Estimates, from a fitted model

# ML-estimated enthalpy of formation [eV per atom]; ML-estimated Young's modulus [GPa]; ML-estimated melting point [K]
technetium trioxide: -1.39 210 1200
CaNaF<sub>3</sub>: -3.72 78 1300
Ga<sub>6</sub>Sr<sub>3</sub>Rb<sub>2</sub>O<sub>13</sub>: -2.49 100 1700
P1 Ta2MoO8: -2.63 150 1700
Ti<sub>3</sub>N (P-6m2, hexagonal): -1.05 210 2200
Ti<sub>0.2496</sub>K<sub>0.5824</sub>P<sub>2</sub> (P6/mmm, hexagonal): -0.56 54 1000
cupric iodide: -0.23 23 650
NbAl<sub>1.65</sub>Cu<sub>0.35</sub>: -0.44 240 1800